Learned estimates of DFT results for real and hypothetical materials (not calculations):

Formula  Symmetry  Theory  Remark  Result
film of Ag(111) on Nb2O5(100) (B-type pentoxide structure)  -  ML-r²SCAN+rVV10 with HSE06 band edges  -  n-type barrier height 0.3 eV
monolayer ZrSe2 on Zn(0001)  -  ML-r²SCAN+rVV10 with HSE06 band edges  this method failed a lab check  n-type barrier height 0.2 eV
HgRb2I4(001) slab  P2_1/m  ML-r2SCAN  -  IP 5.7 eV
AgLuSrTe3  P2_1/m  ML-r²SCAN and r²SCAN+rVV10  -  low-frequency dielectric constant 14